Calculated results with some random noise added

4H-SiC [P63mc], Ti on Si's site next to interstitial O / approximate hybrid DFT (HSE06) / E$_{bind}$ for (Ti$_{\mathrm{Si}}$–O$_{\mathrm{i}}$)$^{+1}$ formed from Ti$_{\mathrm{Si}}^{0}$ + O$_{\mathrm{i}}^{+1}$ (positive = bound): 0.26 eV
anatase TiO2 [I41/amd], Al on Ti's site next to Nb on Ti's site / approximate hybrid DFT (HSE06) / E$_{bind}$ for (Al$_{\mathrm{Ti}}$–Nb$_{\mathrm{Ti}}$)$^{0}$ formed from Al$_{\mathrm{Ti}}^{-1}$ + Nb$_{\mathrm{Ti}}^{+1}$ (positive = bound): 0.2 eV
wurtzite AlN [P63mc], Ca on Al's site next to a vacancy of N / approximate hybrid DFT (HSE06) / E$_{bind}$ for (Ca$_{\mathrm{Al}}$–V$_{\mathrm{N}}$)$^{-1}$ formed from Ca$_{\mathrm{Al}}^{-1}$ + V$_{\mathrm{N}}^{0}$ (positive = bound): 1.2 eV
α-GaN, Ge on the Ga site next to S on the N site / approximate hybrid DFT (HSE06) / E$_{bind}$ for (Ge$_{\mathrm{Ga}}$–S$_{\mathrm{N}}$)$^{+2}$ formed from Ge$_{\mathrm{Ga}}^{+1}$ + S$_{\mathrm{N}}^{+1}$ (positive = bound): -0.3 eV
zinc-blende GaAs [F-43m], Cu on Ga's site next to Si on Ga's site / approximate hybrid DFT (HSE06) / E$_{bind}$ for E$_F$ at the CBM (positive = bound): 0.61 eV
ordered Hf$_{0.5}$Zr$_{0.5}$O$_2$ [Pc], Ta on the Hf site next to the Hf vacancy, an ordered alloy / approximate hybrid DFT (HSE06) (remark: Ta_Hf–v_Hf(-4) may not be converged; v_Hf can rearrange into a lower defect) / E$_{bind}$ for (Ta$_{\mathrm{Hf}}$–V$_{\mathrm{Hf}}$)$^{-4}$ formed from Ta$_{\mathrm{Hf}}^{0}$ + V$_{\mathrm{Hf}}^{-4}$ (positive = bound): 0.4 eV
corundum (Al$_2$O$_3$), C on the O site next to Ge on the Al site / approximate hybrid DFT (HSE06) / E$_{bind}$ for (C$_{\mathrm{O}}$–Ge$_{\mathrm{Al}}$)$^{0}$ formed from C$_{\mathrm{O}}^{-1}$ + Ge$_{\mathrm{Al}}^{+1}$ (positive = bound): 1.87 eV
beta-Ga2O3 [C2/m], Cl on O's site next to F on O's site / approximate hybrid DFT (HSE06) / E$_{bind}$ for neutral defects (positive = bound): -0.03 eV
monoclinic HfO$_2$ [P2$_1$/c], N on the O site next to Sc on the Hf site / approximate hybrid DFT (HSE06) / E$_{bind}$ for neutral defects (positive = bound): 1.34 eV
wurtzite ZnO [P63mc], S on O's site next to a vacancy of Zn / approximate hybrid DFT (HSE06) (remark: S_O–v_Zn(+4) can rearrange into a lower defect; S_O–v_Zn(+4) may not be converged; S_O–v_Zn can rearrange into a lower defect; the host may rearrange around S_O(+2)) / E$_{bind}$ for (S$_{\mathrm{O}}$–V$_{\mathrm{Zn}}$)$^{+4}$ formed from S$_{\mathrm{O}}^{+2}$ + V$_{\mathrm{Zn}}^{+1}$ + h⁺ (positive = bound): 5.7 eV
alpha-quartz O$_2$Si [P3$_2$21], Hf on the Si site next to a F interstitial defect / approximate hybrid DFT (HSE06) (remark: Hf_Si–F_i can rearrange into a lower defect; F_i can rearrange into a lower defect) / E$_{bind}$ for E$_F$ at the CBM (positive = bound): 1.04 eV
monoclinic ZrO2 [P21/c], Ge on Zr's site next to Nb on Zr's site / approximate hybrid DFT (HSE06) / E$_{bind}$ for neutral defects (positive = bound): 0.57 eV
tungstenite (S$_2$W) [P6$_3$/mmc], Ta on the W site next to the W vacancy / approximate hybrid DFT (HSE06) (remark: Ta_W–v_W(-3) may not be converged; v_W(-3) may not be converged) / E$_{bind}$ for E$_F$ at the CBM (positive = bound): -0.88 eV
InGaZnO4 [P2/m], Al on Zn's site next to Al on Zn's site, an ordered alloy / approximate hybrid DFT (HSE06) / E$_{bind}$ for E$_F$ at the CBM (positive = bound): -0.72 eV
2H-MoS2 [P63/mmc], Cl on S's site next to Nb on Mo's site / approximate hybrid DFT (HSE06) / E$_{bind}$ for neutral defects (positive = bound): 1.24 eV
β-N$_4$Si$_3$ [P6$_3$/m], C on the N site next to C on the N site / approximate hybrid DFT (HSE06) / E$_{bind}$ for E$_F$ at the VBM (positive = bound): -0.16 eV
MgO [Fm-3m], Li on Mg's site next to N on O's site / approximate hybrid DFT (HSE06) / E$_{bind}$ for (Li$_{\mathrm{Mg}}$–N$_{\mathrm{O}}$)$^{-1}$ formed from Li$_{\mathrm{Mg}}^{-1}$ + N$_{\mathrm{O}}^{0}$ (positive = bound): 0.36 eV
cubic BN, C on the N site next to the N vacancy / approximate hybrid DFT (HSE06) (remark: C_N–v_N can rearrange into a lower defect; v_N can rearrange into a lower defect) / E$_{bind}$ for neutral defects (positive = bound): 4.97 eV
N$_2$OSi$_2$ [Cmc2$_1$], O-on-N antisite next to the N vacancy / approximate hybrid DFT (HSE06) (remark: v_N(0) can rearrange into a lower defect; v_N can rearrange into a lower defect) / E$_{bind}$ for neutral defects (positive = bound): 3.22 eV
zircon (O$_4$SiZr), P on the Si site next to Y on the Zr site / approximate hybrid DFT (HSE06) / E$_{bind}$ for (P$_{\mathrm{Si}}$–Y$_{\mathrm{Zr}}$)$^{0}$ formed from P$_{\mathrm{Si}}^{+1}$ + Y$_{\mathrm{Zr}}^{-1}$ (positive = bound): 0.58 eV
alpha-Ge, Sb–vacancy pair (E center) / approximate hybrid DFT (HSE06) / E$_{bind}$ for neutral defects (positive = bound): 1.61 eV
zinc-blende SiGe [F-43m], P on Si's site next to interstitial H, an ordered alloy / approximate hybrid DFT (HSE06) (remark: P_Si(+1) can rearrange into a lower defect) / E$_{bind}$ for (P$_{\mathrm{Si}}$–H$_{\mathrm{i}}$)$^{0}$ formed from P$_{\mathrm{Si}}^{+1}$ + H$_{\mathrm{i}}^{-1}$ (positive = bound): 0.2 eV
CuAu-I ordered In$_{0.5}$Ga$_{0.5}$As [P$\bar{4}$m2], Si on the Ga site next to Sn on the In site, an ordered alloy / approximate hybrid DFT (HSE06) / E$_{bind}$ for neutral defects (positive = bound): -0.19 eV
zinc-blende InP [F-43m], Be on In's site next to Mg on In's site / approximate hybrid DFT (HSE06) / E$_{bind}$ for E$_F$ at the VBM (positive = bound): 0.38 eV
bixbyite O$_3$Y$_2$, Al on the Y site next to an O interstitial / approximate hybrid DFT (HSE06) / E$_{bind}$ for E$_F$ at midgap (positive = bound): 0.32 eV